Estimated by a model fitted to DFT

monoclinic ZrO2 [P2_1/c, #14], Al_Zr-Be_Zr by ML-estimated HSE → complex binding energy for Al_Zr^0 + Be_Zr^+ -> (Al_Zr-Be_Zr)^+ (positive if bound) 1.34 eV
Sc2O3 [Ia-3], Ni migration by the interstitial mechanism, bixbyite, charge +1 by estimated r²SCAN → migration barrier 0.85 eV
HfO2 [Pca21], Fe on Hf's site next to interstitial H by surrogate HSE (remark: shallow levels aren't counted) → (0/-) thermodynamic transition level above the valence band edge 2.95 eV
GeO2 [P42/mnm], Co migration by the interstitial mechanism, rutile, charge +1 by surrogate HSE → migration barrier 0.54 eV
wurtzite GaN, Cd_Ga-La_Ga by ML-estimated HSE → complex binding energy for neutral defects (positive if bound) 0.33 eV
zinc-blende AlAs, vacancy-mediated Cl diffusion on the As sublattice, charge state +3 by surrogate r²SCAN → migration barrier 2.39 eV
α-SnO [P4/nmm], Ge on Sn's site next to a vacancy of O by estimated HSE (remark: shallow levels aren't counted) → (2+/0) thermodynamic transition level above the valence band edge 0.28 eV
θ-Al2O3 [C2/m, #12], Te_O-Co_i by ML-estimated HSE → complex binding energy for Te_O^3+ + Co_i^2+ -> (Te_O-Co_i)^5+ (positive if bound) -1.58 eV
alpha-quartz SiO2, F_O-Na_i by ML-estimated HSE (remark: shallow levels aren't counted) → (2+/0) thermodynamic transition level above the valence band edge 3.79 eV
rutile SnO2 [P42/mnm], Se on O's site next to interstitial Li by surrogate HSE → complex binding energy for Fermi level in the middle of the gap (positive if bound) 0.17 eV
InGaZnO4 [P2/m], In on O's site next to a vacancy of In, an ordered alloy by ML-HSE (remark: shallow levels aren't counted) → (2+/+) thermodynamic transition level above the valence band edge 1.83 eV
HfSiO4 [I41/amd], Y on Hf's site next to interstitial Fe by ML-predicted HSE → complex binding energy for neutral defects (positive if bound) 4.5 eV
monoclinic Ga2O3, Lu_Ga-N_O by ML-predicted HSE → complex binding energy for Fermi level at the host's own trapped hole's level (positive if bound) -0.8 eV
rutile TiO2 [P4_2/mnm, #136], As_Ti-B_Ti by estimated HSE (remark: shallow levels aren't counted) → (2+/+) thermodynamic transition level above the valence band edge 0.42 eV
HfZrO4 [Pc, #7], Sc_Zr-W_Hf, an ordered alloy by estimated HSE (remark: shallow levels aren't counted) → (0/-) thermodynamic transition level above the valence band edge 3.67 eV
wurtzite AlN [P6_3mc, #186], Mn_Al-Mn_i by ML-predicted HSE → complex binding energy for Fermi level at the conduction band minimum (positive if bound) 0.87 eV